Rough figures, taken from calculations and perturbed at random

approximate HSE06 gives the Mg_Hf-Ta_Hf complex in polar orthorhombic hafnia (No. 29) (remark: the host may rearrange around Mg_Hf–Ta_Hf(+1)) a (+/-) thermodynamic transition level above the valence band edge of 1.8 eV.